Surrogate-model predictions

| Compound | Method | Remark | Result |
|---|---|---|---|
| film of PrH2(110) [Fm-3m] on Bi(0001) [R-3m] | ML-r2SCAN+rVV10 | - | work per unit area to separate the interface into two free surfaces 0.97 J/m² |
| F-43m NiMnSb(110) on P63/mmc SrAgP(10-10) | ML-r2SCAN+rVV10 | this method failed a lab check: work of separation | work per unit area to separate the interface into two free surfaces 1.1 J/m² |
| Pnma SrRuO3(010) on Pm-3m RbGeI3(110) | ML-r2SCAN+rVV10 | this method failed a lab check: work of separation | work per unit area to separate the interface into two free surfaces 0.52 J/m² |
| film of NbAu2(10-10) [P6/mmm] on ZrGe2(010) [Cmcm] | ML-r2SCAN+rVV10 | - | work per unit area to separate the interface into two free surfaces 4.16 J/m² |
| film of Ti3AlC(100) [Pm-3m] on Pt2Ge3(100) [Pnma] | ML-r2SCAN+rVV10 | - | work per unit area to separate the interface into two free surfaces 3.66 J/m² |
| film of Al(111) [Fm-3m] on SrPd5(0001) [P6/mmm] | ML-r2SCAN+rVV10 | - | work per unit area to separate the interface into two free surfaces 4.3 J/m² |
| R-3m Ge4As2Te7(0001) on Cmcm CaSO4(100) | ML-r2SCAN+rVV10 | - | work per unit area to separate the interface into two free surfaces 0.25 J/m² |
| I4/mmm TiH2(101) on Fm-3m LaSb(100) | ML-r2SCAN+rVV10 | - | work per unit area to separate the interface into two free surfaces 1.17 J/m² |
| film of CaAg(111) [Cmcm] on V2C(110) [Pbcn] | ML-r2SCAN+rVV10 | - | work per unit area to separate the interface into two free surfaces 2.15 J/m² |
| film of Pt3Ge2(100) [Pnma] on NiSb(10-10) [P63/mmc] | ML-r2SCAN+rVV10 | - | work per unit area to separate the interface into two free surfaces 1.98 J/m² |
| P4/mmm NbIr(110) on Cmce BaB2Se6(001) | ML-r2SCAN+rVV10 | this method failed a lab check: work of separation | work per unit area to separate the interface into two free surfaces 2.23 J/m² |
| film of YB12(111) [Fm-3m] on Ge(111) [Fd-3m] | ML-r2SCAN+rVV10 | this method failed a lab check: work of separation | work per unit area to separate the interface into two free surfaces 2.3 J/m² |
| CoAl(110)/InTaO4(010) | ML-r2SCAN+rVV10 | this method failed a lab check: a work of adhesion's change between two substrates | reversible work per unit area to separate the interface into two free surfaces 1.81 J/m² |
| film of BiOBr(001) [P4/nmm] on BaTiO3(100) [P4mm] | ML-r2SCAN+rVV10 | - | work per unit area to separate the interface into two free surfaces 0.58 J/m² |
| film of Mo(111) [Im-3m] on Ag2BaSnS4(010) [I222] | ML-r2SCAN+rVV10 | this method failed a lab check: work of separation | work per unit area to separate the interface into two free surfaces 2.39 J/m² |
| Pnma TiSi(110) on Pnma Ca2Ge(011) | ML-r2SCAN+rVV10 | this method failed a lab check: work of separation | work per unit area to separate the interface into two free surfaces 1.67 J/m² |
| film of MoSi2(101) [I4/mmm] on PdP2O6(010) [Pmna] | ML-r2SCAN+rVV10 | this method failed a lab check: work of separation | work per unit area to separate the interface into two free surfaces 1.3 J/m² |
| film of CoPt(001) [P4/mmm] on La2O2Te(102) [I4/mmm] | ML-r2SCAN+rVV10 | this method failed a lab check: work of separation | work per unit area to separate the interface into two free surfaces 1.32 J/m² |
| film of SmRh(111) [Pm-3m] on Zr5Al3C(0001) [P63/mcm] | ML-r2SCAN+rVV10 | - | work per unit area to separate the interface into two free surfaces 3.73 J/m² |
| film of PrScO3(100) [Pnma] on Si(110) [Fd-3m] | ML-r2SCAN+rVV10 | - | work per unit area to separate the interface into two free surfaces 1.87 J/m² |
| R-3m HgIn(10-14) on Fm-3m BaF2(110) | ML-r2SCAN+rVV10 | this method failed a lab check: work of separation | work per unit area to separate the interface into two free surfaces 0.46 J/m² |
| P4/mmm FePt(001) on P63/mmc Ru(0001) | ML-r2SCAN+rVV10 | - | work per unit area to separate the interface into two free surfaces 5.11 J/m² |
| film of Ti4O5(101) [I4/m] on CaMg2As2(10-11) [P-3m1] | ML-r2SCAN+rVV10 | this method failed a lab check: work of separation | work per unit area to separate the interface into two free surfaces 1.39 J/m² |
| film of Co2FeSi(111) [Fm-3m] on ScAlN2(110) [Pmc21] [wurtzite (10-10)] | ML-r2SCAN+rVV10 | this method failed a lab check: work of separation | work per unit area to separate the interface into two free surfaces 2.69 J/m² |